Estimates for ideal, clean interfaces

{"compound": "Cmce Ga(001) on P3121 Te(10-10)", "method": "ML-r2SCAN+rVV10", "remark": "this method failed a lab check: work of separation", "interface separation energy [J m⁻²]": 0.5}
{"compound": "I4/mcm Ta2Si(112) on P63/mmc Hf(0001)", "method": "ML-r2SCAN+rVV10", "interface separation energy [J m⁻²]": 4.3}
{"compound": "NbTe4(100)/Ba2NF(01-12) stack", "method": "ML-r2SCAN+rVV10", "remark": "this method failed a lab check: work of separation", "interface separation energy [J m⁻²]": 0.6}
{"compound": "Pm-3m TmIn3(100) on P-3m1 Ag2F(10-10)", "method": "ML-r2SCAN+rVV10", "interface separation energy [J m⁻²]": 2.6}
{"compound": "NiSi2(111)/Cr3C(010) stack", "method": "ML-r2SCAN+rVV10", "interface separation energy [J m⁻²]": 4.9}
{"compound": "Cr(110) on ZnWO4(010) (wolframite structure)", "method": "ML-r2SCAN+rVV10", "remark": "this method failed a lab check: a work of adhesion's change between two substrates", "work of interfacial separation per unit area [J m⁻²]": 1.9}
{"compound": "Ta2C(0001)/SnO(001) stack", "method": "ML-r2SCAN+rVV10", "remark": "this method failed a lab check: work of separation", "interface separation energy [J m⁻²]": 1.8}
{"compound": "CuSe2(101)/BaZrO3(110) stack", "method": "ML-r2SCAN+rVV10", "remark": "this method failed a lab check: work of separation", "interface separation energy [J m⁻²]": 0.7}
{"compound": "Ni(111)/TmOI(001) stack", "method": "ML-r2SCAN+rVV10", "remark": "this method failed a lab check: work of separation", "interface separation energy [J m⁻²]": 0.8}
{"compound": "Ti2O(10-10)/CdO(100) stack", "method": "ML-r2SCAN+rVV10", "remark": "this method failed a lab check: work of separation", "interface separation energy [J m⁻²]": 4.2}
{"compound": "Tc(10-10)/GaP(100) stack", "method": "ML-r2SCAN+rVV10", "remark": "this method failed a lab check: work of separation", "interface separation energy [J m⁻²]": 3.3}
{"compound": "P63/mcm Hf5Ge3(10-11) on F-43m GaAs(110)", "method": "ML-r2SCAN+rVV10", "remark": "this method failed a lab check: work of separation", "interface separation energy [J m⁻²]": 2}
{"compound": "Fm-3m Rh(110) on P63mc Ru7B3(11-20)", "method": "ML-r2SCAN+rVV10", "interface separation energy [J m⁻²]": 5}
{"compound": "NaI(110)/SnS(100) stack", "method": "ML-r2SCAN+rVV10", "interface separation energy [J m⁻²]": 0.3}
{"compound": "fcc Co(110)/KMgF3(110) stack", "method": "ML-r2SCAN+rVV10", "remark": "this method failed a lab check: work of separation", "interface separation energy [J m⁻²]": 0.5}
{"compound": "monoclinic MoO2(100)/CsICl2(01-12) stack", "method": "ML-r2SCAN+rVV10", "remark": "this method failed a lab check: work of separation", "interface separation energy [J m⁻²]": 0.7}
{"compound": "P4/mbm Hf3Si2(110) on I-42d CuBSe2(110)", "method": "ML-r2SCAN+rVV10", "remark": "this method failed a lab check: work of separation", "interface separation energy [J m⁻²]": 3.1}
{"compound": "ErMg(100)/Pt2Si3(10-10) stack", "method": "ML-r2SCAN+rVV10", "interface separation energy [J m⁻²]": 3.2}
{"compound": "SrMoO4(112) with a Hf(0001) overlayer", "method": "ML-r2SCAN+rVV10", "remark": "this method failed a lab check: a work of adhesion's change between two substrates", "work of interfacial separation per unit area [J m⁻²]": 2.4}
{"compound": "MoP(10-11)/CaCl2(100) stack", "method": "ML-r2SCAN+rVV10", "remark": "this method failed a lab check: work of separation", "interface separation energy [J m⁻²]": 0.8}
{"compound": "AgCuS(010)/BaWO4(001) stack", "method": "ML-r2SCAN+rVV10", "interface separation energy [J m⁻²]": 0.4}
{"compound": "Pt(111)/Rb2ZnCl4(011) stack", "method": "ML-r2SCAN+rVV10", "remark": "this method failed a lab check: work of separation", "interface separation energy [J m⁻²]": 0.5}
{"compound": "MoSi2(001) with a CoAl(110) overlayer", "method": "ML-r2SCAN+rVV10", "remark": "this method has passed no lab check, and failed one on pairs that react", "work of interfacial separation per unit area [J m⁻²]": 3.8}
{"compound": "Ni3C(11-23)/cubic GaN(110) stack", "method": "ML-r2SCAN+rVV10", "remark": "this method failed a lab check: work of separation", "interface separation energy [J m⁻²]": 2.7}